a-Al–Bi–O (32.8 at.% Al, 7.2 at.% Bi and 60 at.% O)
functional: ML-r²SCAN+rVV10
remark: a learned potential made the glass
elastic modulus: 124 GPa

WZrSnSi metallic glass (atomic ratio W:Zr:Sn:Si = 58:23:4:15)
functional: ML-DFT-r2SCAN
remark: a learned potential made the glass; the modulus is about 15% above a fully relaxed glass's
elastic modulus: 168 GPa